crystal & method & remark & elastic modulus [GPa] \\
\hline
amorphous Bi11Te77Se12 & ML-r2SCAN+rVV10 & a learned potential made the glass & 19.5 \\
amorphous SiO$_2$-CaO-P$_2$O$_5$ (33.8 mol% CaO and 2.6 mol% P$_2$O$_5$, balance SiO$_2$) & ML-r2SCAN+rVV10 & a learned potential made the glass & 66 \\
amorphous SrO-doped SiO$_2$ (14 mol% SrO) & ML-r2SCAN+rVV10 & a learned potential made the glass & 63 \\
amorphous Ti62Al38 oxynitride with 27% N & ML-r2SCAN+rVV10 & a learned potential made the glass & 159 \\
amorphous Se$_{77}$Te$_{23}$ & ML-r2SCAN+rVV10 & a learned potential made the glass & 13.9 \\
amorphous Se$_{67}$Si$_{27}$S$_6$ & ML-r2SCAN+rVV10 & a learned potential made the glass & 11.5 \\
amorphous Ga68B23H9 at 2.304 g/cm³ & ML-r2SCAN+rVV10 & a learned potential made the glass & 113 \\
amorphous Se$_{55}$Ti$_{45}$ & ML-r2SCAN+rVV10 & a learned potential made the glass & 64 \\
amorphous Sb$_{62}$Te$_{31}$P$_7$ & ML-r2SCAN+rVV10 & a learned potential made the glass & 26.7 \\
amorphous SiO$_2$-P$_2$O$_5$-GeO$_2$ (28.4 mol% GeO$_2$ and 18.3 mol% P$_2$O$_5$, balance SiO$_2$) & ML-r2SCAN+rVV10 & a learned potential made the glass & 58 \\
amorphous GeO$_2$-Nb$_2$O$_5$-Sc$_2$O$_3$ (13.9 mol% Nb$_2$O$_5$ and 12.7 mol% Sc$_2$O$_3$, balance GeO$_2$) & ML-r2SCAN+rVV10 & a learned potential made the glass & 68 \\
amorphous Nb10Pb90 & ML-r2SCAN+rVV10 & a learned potential made the glass & 31.0 \\
amorphous La$_2$O$_3$-HfO$_2$-Ta$_2$O$_5$-Sc$_2$O$_3$ (26.5 mol% La$_2$O$_3$, 16.7 mol% Ta$_2$O$_5$ and 8.3 mol% Sc$_2$O$_3$, balance HfO$_2$) & ML-r2SCAN+rVV10 & a learned potential made the glass & 105 \\
amorphous Si$_{56}$B$_{29}$W$_{15}$ & ML-DFT (r2SCAN) & a learned potential made the glass; the modulus is about 15% above a fully relaxed glass's & 136 \\
Zr$_{48}$Ti$_{29}$Al$_{23}$ glass & ML-DFT (r2SCAN) & a learned potential made the glass; the modulus is about 15% above a fully relaxed glass's & 91 \\
amorphous Sb19As29Se26Te26 & ML-r2SCAN+rVV10 & a learned potential made the glass & 19.3 \\
amorphous Ge$_{58}$Te$_{25}$S$_{10}$Se$_7$ & ML-r2SCAN+rVV10 & a learned potential made the glass & 38.4 \\
amorphous Ta$_2$O$_5$/Ga$_2$O$_3$-doped In$_2$O$_3$ (17 mol% Ta$_2$O$_5$ and 5 mol% Ga$_2$O$_3$) & ML-r2SCAN+rVV10 & a learned potential made the glass & 106 \\
amorphous SiO$_2$-MgO-Al$_2$O$_3$ (27.7 mol% MgO and 2.6 mol% Al$_2$O$_3$, balance SiO$_2$) & ML-r2SCAN+rVV10 & a learned potential made the glass & 79 \\
amorphous Hf88Y8Si4 oxide & ML-r2SCAN+rVV10 & a learned potential made the glass & 145 \\
amorphous SiO$_2$-Al$_2$O$_3$-B$_2$O$_3$-P$_2$O$_5$ (21.6 mol% Al$_2$O$_3$, 6.8 mol% B$_2$O$_3$ and 6.8 mol% P$_2$O$_5$, balance SiO$_2$) & ML-r2SCAN+rVV10 & a learned potential made the glass & 68 \\
amorphous Se95Y5 oxynitride with 48% N & ML-r2SCAN+rVV10 & a learned potential made the glass & 34.1 \\
Ni$_{64}$B$_{16}$Ti$_{10}$Si$_{10}$ glass & ML-DFT (r2SCAN) & a learned potential made the glass; the modulus is about 15% above a fully relaxed glass's & 145 \\
Ni$_{82}$P$_{10}$B$_8$ glass & ML-DFT (r2SCAN) & a learned potential made the glass; the modulus is about 15% above a fully relaxed glass's & 121 \\
amorphous Si61H32N4C3 at 2.010 g/cm³ & ML-r2SCAN+rVV10 & a learned potential made the glass & 73 \\
amorphous Se90Ba10 oxide & ML-r2SCAN+rVV10 & a learned potential made the glass & 34.5 \\
amorphous Si90Al10 oxynitride with 10% N & ML-r2SCAN+rVV10 & a learned potential made the glass & 86 \\
amorphous Te43S57 & ML-r2SCAN+rVV10 & a learned potential made the glass & 15.4 \\
amorphous As37Pb25S38 & ML-r2SCAN+rVV10 & a learned potential made the glass & 23.3 \\
Ni$_{33}$Co$_{29}$Fe$_{26}$Ta$_{12}$ glass & ML-DFT (r2SCAN) & a learned potential made the glass; the modulus is about 15% above a fully relaxed glass's & 152 \\
amorphous In$_2$O$_3$-La$_2$O$_3$-ZnO (30.5 mol% ZnO and 20.3 mol% La$_2$O$_3$, balance In$_2$O$_3$) & ML-r2SCAN+rVV10 & a learned potential made the glass & 94 \\
amorphous In45Sn22Ga20W13 oxide & ML-r2SCAN+rVV10 & a learned potential made the glass & 103 \\